Predictions of a model fitted to DFT for real and hypothetical materials

Compound, Space group, Case, Functional, Result
AcB4Mo, Pbam, -, ML-r²SCAN, average speed of sound 4.9 km/s
CoNbO6Pt, P42nm, -, ML-r2SCAN+U, modulus of elasticity in tension 266 GPa
Ba2InLa, Cmcm, -, ML-r²SCAN, interband contribution to ε_2 at 1.5 eV 21
fcc Cu(100)/tetragonal MgF2(100), -, -, ML-r2SCAN+rVV10, shortest nearest-neighbor distance across the interface 2.2 Å
GaMgNO3S2, Pca21, -, ML-r²SCAN, ε_ion 3.0
O5ScTi2 (100), Pbam, -, ML-r2SCAN+U, mean in-plane tensile surface stress -0.3 N/m
Mg30BiTlO32, Pmmm, at 300 K, ML-r2SCAN+U, volumetric heat capacity at constant volume 3.1 MJ/(m³ K)
Ba2O5Te, Pnma, -, ML-r²SCAN, stiffness matrix element C12 51 GPa
Ca2Sc2O5, Cmcm, -, ML-r2SCAN shifted to the HSE06 gap, index of refraction at 589 nm 1.9
"tetragonal LaOF(001)/tetragonal Si3Ge(112) [diamond structure (110)], lattice match 3", -, -, ML-r2SCAN+rVV10, interface dipole (ID) -1.3 eV
B4Ir4Ta3W, Pmm2, -, ML-r²SCAN, modulus of elasticity in tension 412 GPa
F4Li2Mg, Pbam, -, ML-r2SCAN+rVV10, atomic volume 9.4 Å3/atom